Every entry in this file is a machine-learned estimate of what the listed functional would return, not a calculated or measured result. Some random noise has been added.

The relaxed work of separation (impurity left on the energetically preferred surface) for the Mo(110)/anti-anatase-type Mo2N(001) interface with H impurities at 1.2e15 cm⁻² (remark: this method has passed no lab check, and failed one on pairs that react), according to estimated r2SCAN+rVV10, is 2.6 J/m².
Evaluating the energy of segregation (dopant at the optimal interface site minus dopant in the semiconductor) for a single B interstitial at the interface of PtGe2 on Si(001) (remark: an idealized interface) with estimated r2SCAN gives -3.2 eV.
The estimated HSE06 number for the neutral complex binding energy of an extra Co atom between lattice sites paired with S occupying one Si site at nearest-neighbour distance in Si is 1.1 eV.
What does estimated HSE06 give for the pair dissociation energy (energy needed to split the neutral pair into isolated neutral defects) of a pair of adjacent defects in silicon comprising the Cu interstitial and a single Ba atom replacing Si? 1.8 eV.
Next is the Rh(111)/monoclinic tungsten trioxide-type WO3(010) interface after the addition of C impurities at 1.2e15 cm⁻² (remark: not checked against measurements), where estimated r2SCAN puts the relaxed work of separation at 0.3 J/m².
Method: estimated HSE06; property: neutral-state binding energy; structure: the Ba_Si substitutional defect as a nearest neighbour of Mg substituting for Si in SiGe; value: about 1.2 eV.
In this work, the binding energy (cost of moving the two defects far apart, all species neutral) for the As-on-O substitution directly beside an extra Mn atom between lattice sites in LaAlO3 (R-3c) at the estimated HSE06 level is 4.01 eV.
The estimated HSE06 functional places the cluster binding energy (isolated neutral vacancy and dopants minus the neutral cluster) for a single C3V defect in Si at 1.3 eV.
The estimated HSE06 defect-pair binding energy (all species neutral, positive for attraction) for a single F atom replacing Si paired with the vanadium interstitial at nearest-neighbour distance in SiGe, ordered as zinc blende (the real alloy is random) is 2.41 eV.
We report the estimated HSE06 defect-defect binding energy for vanadium at an interstitial site next to a single Zn atom replacing Ge in SiGe (remark: all defects neutral) as 1.3 eV.
With the estimated HSE06 functional, the pair binding energy for interstitial Co captured by an empty O lattice site in bixbyite Sc2O3 (remark: all defects neutral) works out to 2.7 eV.
